Machine-learning estimates, not calculations

crystal  space group  system  functional  remark  transition level above valence band (+1/-1) [eV]
monoclinic HfO2  P21/c  P on Hf's site next to W on Hf's site  ML-predicted DFT-HSE06  shallow levels aren't counted  4.04